* intermetallic Ti₃VRh₂ (space group Cmmm): ML-r2SCAN cohesive energy 5.6 eV/atom
* S12 Se4 Si9 Te2 (space group F4̄3m): ML-r²SCAN+rVV10 cohesive energy 4.1 eV/atom